A fitted model's guesses for real and hypothetical materials:

Calculations on MgRuZn (Imma) with ML-r²SCAN yield a ΔHf of -0.11 eV atom⁻¹. Calculations on Bi₂VTe₄ (R-3m) with ML-HSE yield a predicted band gap of 1.15 eV. Calculations on Os₂BeGe (P4/mmm) with ML-r2SCAN+rVV10 yield a bulk modulus B0 of 282 GPa. With ML-r2SCAN+rVV10 with HSE06 band edges, we obtain for R-3c Fe2O3(01-12) on Pmn21 Ag3PS4(100) a valence band offset of Fe₂O₃ with respect to Ag₃PS₄ of -0.77 eV. Calculations on Tl₂ZnSnTe₄ (I-42m) with ML-r2SCAN+rVV10 yield an effective mass of a hole (m*h) of 0.46 m_e. With ML-r²SCAN, we obtain for Ba₂YH₁₈Ru₃ (P-1) an effective mass of a hole (m*h) of 12.4 m_e. Calculations on InGa₂Sb₂Se₅ (Cmcm) with ML-HSE yield a predicted band gap of 0.00 eV. With ML-r2SCAN+rVV10, we obtain for the zinc (0001)–corundum-type alumina (01−12) interface (remark: this method failed a lab check) a W_sep of 0.69 J m-2. Calculations on amorphous Si77Ta23 oxide with ML-r2SCAN+rVV10 (remark: a learned potential made the glass) yield a gravimetric density of 3.47 g/cm^3. Calculations on a-Se₆₈Si₁₇S₁₅ with ML-r2SCAN+D3 (remark: a learned potential made the glass) yield a predicted Eg (without band tails) of 1.93 eV. With ML-r2SCAN+rVV10, we obtain for molybdenum disulfide monolayer on a PtTe electrode an unrelaxed interfacial cleavage energy of 0.33 J m-2. With ML-r2SCAN, quasi-harmonic to first order, we obtain for V₃Se (P4₂/n) a r²SCAN orientation-averaged coefficient of linear thermal expansion at 300 K of 10.0 ppm/K. With ML-DD-RSH-CAM, we obtain for an O-for-P substitution (OP) in Ga₂AsP (P-4m2) (remark: further charges may be stable) an ε(0/-) − Ev of 1.14 eV. With ML-r²SCAN, we obtain for Sc₂AsP (C2/m) a bulk resistivity at room temperature of 20.8 μΩ cm. With ML-r²SCAN, we obtain for magnesium on top of gallium nitride (10-10) an interfacial energy of -0.02 J m-2. With ML-HSE06 + spin-orbit coupling, we obtain for the InₓAl₁₋ₓAs (x = 0.5)/magnesium sulfide heterojunction, coherently strained to (110)-oriented GaSb (remark: this method failed a lab check) a valence band offset of In₀.₅Al₀.₅As with respect to MgS of 2.04 eV. With ML-r2SCAN+rVV10, we obtain for RbNaCd₂Br₆ (C2/c) a ΔHf of -1.34 eV atom⁻¹. Calculations on MnAlNbO5 (P-1) with ML-GGA-PBEsol yield a static εr of 24.7. With ML-r²SCAN, we obtain for a RePt/a-Al₂O₃ gate stack (remark: a learned potential made the glass; this method failed a lab check) a metal gate effective work function of 4.93 eV. Calculations on the (010) facet of SrZnS₂ (C2/c) with ML-r2SCAN+rVV10 yield an ionization energy of 4.77 eV. With ML-r2SCAN+rVV10, we obtain for Os(0001) on Ca-ended CaSnO3(010) (orthorhombic perovskite structure) (remark: this method failed a lab check) a W_sep of 1.13 J m-2. With ML-r2SCAN with HSE06 band edges, we obtain for a Te-for-Ca substitution (TeCa) in CaCu₆Sb₂S₈ (Pbcm) (remark: further charges may be stable) an ε(0/-) − Ev of 1.17 eV. Calculations on Ca3LaAl12Ni6 (R3m) with ML-r²SCAN yield a predicted band gap of 0.00 eV. With ML-r²SCAN, we obtain for Hf3N4 (Cmcm) (temperature: 300) a directionally averaged lattice thermal conductivity κl at 300 K for a monoisotopic composition (Peierls–Boltzmann equation, r2SCAN) of 9.7 W/m·K. With ML-HSE06 + spin-orbit coupling, we obtain for the Hg₀.₂₅Mg₀.₇₅S₀.₆₈₇₅Te₀.₃₁₂₅/In₀.₆₂₅Al₀.₃₇₅P₀.₆₈₇₅Sb₀.₃₁₂₅ heterojunction, coherently strained to (001)-oriented In₀.₃₇₅Al₀.₆₂₅As (remark: this method failed a lab check) a conduction band offset of In₀.₆₂₅Al₀.₃₇₅P₀.₆₈₇₅Sb₀.₃₁₂₅ with respect to Hg₀.₂₅Mg₀.₇₅S₀.₆₈₇₅Te₀.₃₁₂₅ of 0.41 eV. Calculations on LiLuCl4 (P2/c) with ML-r2SCAN+rVV10 yield an effective mass of electrons of 1.50 m_e. With ML-r²SCAN, we obtain for GeSi₄Se₄S₂ (I-4m2) (remark: without LO-TO splitting) a top zone-centre optical mode of 522 cm^-1. Calculations on GeWO₅ (Cc) with ML-r2SCAN+rVV10 yield an effective mass of electrons of 1.44 m_e. With ML-r²SCAN, we obtain for Y₂Hf₂SbPt₉Au₃ (I4/mmm) a ΔHf of -0.93 eV atom⁻¹. With ML-r2SCAN with hybrid band edges, we obtain for amorphous Ho0.6Pd0.4O1.7 on Ge (remark: a learned potential made the glass; this method failed a lab check; 4f levels left out) a conduction band offset of Ho₀.₆Pd₀.₄O₁.₇ with respect to Ge of 1.33 eV. With ML-r²SCAN, we obtain for Cu₂Ga₂S₃Se (C2) an ε∞ (r2SCAN) of 7.88. Calculations on Ca₄Te₂SeS (I-42m) with ML-r2SCAN+rVV10 yield a ΔHf of -1.91 eV atom⁻¹.